ML-GGA-PBEsol gives orthorhombic CaLu2O4 (Cmcm, #63) a rigidity modulus of 69 GPa.
ML-r²SCAN gives tetragonal RhO4N3 (I4mm, #107) a rigidity modulus of 16 GPa.